{"formula": "ZrNiGe (zirconium nickel germanide)", "sg": "Pnma", "case": "migration of the germanium interstitial, path: the easiest", "xc": "ML-r²SCAN on a learned potential's paths", "migration barrier [eV]": 1.09}
{"formula": "MnGa₄Fe₃O₁₆ (manganese gallium iron oxide)", "sg": "P2₁/c", "xc": "ML-DFT-HSE06", "predicted energy band gap [eV]": 1.24}
{"formula": "MgO₂ (magnesium oxide)", "sg": "I4₁/acd", "xc": "ML-r²SCAN+rVV10", "predicted energy band gap [eV]": 4.11}
{"formula": "Na₄Y₄HfCu₂Hg₄Pt₂", "sg": "I4/mmm", "xc": "ML-r²SCAN+rVV10", "bulk modulus B_0 [GPa]": 44.2}
{"formula": "crystalline W₃HfN₄ gate on a-SiO₂", "xc": "ML-DFT-r2SCAN", "remark": "a learned potential made the glass; this method failed a lab check", "EWF [eV]": 4.60}
{"formula": "FeAs2", "sg": "Pnnm", "xc": "ML-r²SCAN+rVV10", "remark": "without LO-TO splitting", "highest optical phonon frequency at Γ [1/cm]": 342}
{"formula": "amorphous Hf19Sb35Se46", "xc": "ML-r²SCAN with HSE06's shift", "remark": "a learned potential made the glass; this method failed a lab check", "predicted Tauc band gap [eV]": 1.17}
{"formula": "Cr₄In₃₂Ir₃Ru₈Rh", "sg": "P-1", "xc": "ML-DFT-r2SCAN", "predicted energy band gap [eV]": 0.00}